crystal & symmetry & system & method & work function [eV] \\
\hline
Sc2N & R-3m & (01-12) surface & ML-r2SCAN+D4 & 2.9 \\
Fe$_{3}$Rh$_{4}$(31-1) surface & C2/m & - & ML-r²SCAN & 4.8 \\